1. Li2InGaS4 in Cc, monoclinic: ML-r²SCAN maximum longitudinal piezoelectric voltage coefficient 79 mV m/N